Estimated by a model fitted to DFT

ML-predicted r²SCAN+rVV10 gives Cmcm YSi(111) on P63/mmc Sr(10-10) a separation work of 1.18 J m-2.